Estimates from a network trained on simulations for known or invented materials.

ML-r2SCAN meta-GGA run on cerium yttrium germanide CeY4Ge12 [Im-3, No. 204] finished: predicted energy gap = 0.00 eV
ML-r2SCAN+rVV10 run on BiOI monolayer in contact with NbN(100) finished: unrelaxed interfacial cleavage energy = 0.69 J/m^2